Formula & Space group & Method & Hole polaron mass [m_e] \\
\hline
CdSnAsP & I2₁2₁2₁ & ML-r²SCAN & 0.21 \\
ZnFeAlTeSe₃ & P1 & ML-r2SCAN+rVV10 and r2SCAN & 1.0 \\
Sb₂Te₂S & R3m & ML-r2SCAN+rVV10 and r2SCAN & 0.28 \\
Ce₂Ti₃Zn₂GeO₁₄ & Cm & ML-r²SCAN & 6 \\
CsAlCdSe₃ & Cmcm & ML-r2SCAN+rVV10 and r2SCAN & 2.2 \\
Ag₂InAlSe₄ & I4̄2m & ML-r²SCAN & 0.8 \\
Mg₂TeO₄(SeO₃) & P2₁ & ML-r²SCAN & 15 \\
CaHgP₂Se₃S₃ & P1 & ML-r2SCAN+rVV10 and r2SCAN & 1.7 \\
Zn₃Cd₂Hg₄Te₂Se₄S₃ & P1 & ML-r2SCAN+rVV10 and r2SCAN & 0.5 \\
Ca₂Cd₂Ge₅Te₄P₄Se₁₃ & P1̄ & ML-r2SCAN+rVV10 and r2SCAN & 1.1 \\
ordered CaSe₀.₂S₀.₈ & C2/m & ML-r²SCAN & 1.1 \\
YScO₃ & P6₃/mmc & ML-r²SCAN & 2.8 \\
TiNI & R3̄m & ML-r2SCAN+rVV10 and r2SCAN & 0.6 \\
KP₄N₇ & Pnma & ML-r²SCAN & 5 \\
ZnInGaSe3S & P1 & ML-r2SCAN+rVV10 and r2SCAN & 0.7 \\
Ra₃SrAg₄C₃O₉ & Cm & ML-r²SCAN & 3.2 \\